Machine-learning estimates, not calculations

* monoclinic TaTe2(20-1) on a bcc Ta(100) substrate: estimated r2SCAN+rVV10 W_sep 2.2 J/m²
* cubic ZrC(100) on a tetragonal SnO2(110) substrate: estimated r2SCAN+rVV10 (remark: this method failed a lab check: work of separation) W_sep 1.5 J/m²
* tetragonal TiAl3(001) on a body-centered tetragonal In(101) substrate: estimated r2SCAN+rVV10 W_sep 2.2 J/m²
* Im-3m K(110) on P42/nmc ZrO2(001): estimated r2SCAN+rVV10 (remark: this method failed a lab check: work of separation) W_sep 0.7 J/m²